Machine-learning estimates, not calculations

At the surrogate r2SCAN+rVV10 level, ZrRh3(110) deposited on SrMnO3(110) (remark: this method failed a lab check: work of separation) shows a work per unit area to separate the interface into two free surfaces of 2.86 J/m².
At the surrogate r2SCAN+rVV10 level, Pd2Si(10-10) deposited on LuTaO4(11-1) (remark: this method failed a lab check: work of separation) shows a work per unit area to separate the interface into two free surfaces of 0.85 J/m².
According to surrogate r2SCAN+rVV10, Ru7B3(10-10) deposited on NbIr(110) has a work per unit area to separate the interface into two free surfaces of 5.26 J/m².
According to surrogate r2SCAN+rVV10, NbTe4(110) deposited on AgAlTe2(101) (remark: this method failed a lab check: work of separation) has a work per unit area to separate the interface into two free surfaces of 0.3 J/m².
According to surrogate r2SCAN+rVV10, Hf3Ge2(100) deposited on HfO2(001) [Pbca] (remark: this method failed a lab check: work of separation) has a work per unit area to separate the interface into two free surfaces of 2.44 J/m².
According to surrogate r2SCAN+rVV10, Pd3Sn(100) deposited on PtCoO2(0001) has a work per unit area to separate the interface into two free surfaces of 4.63 J/m².
According to surrogate r2SCAN+rVV10, Ni2Si(101) deposited on Mo2B(101) has a work per unit area to separate the interface into two free surfaces of 4.77 J/m².
At the surrogate r2SCAN+rVV10 level, Im-3m Li(111) on P2/c YTaO4(001) (remark: this method failed a lab check: work of separation) shows a work per unit area to separate the interface into two free surfaces of 1.21 J/m².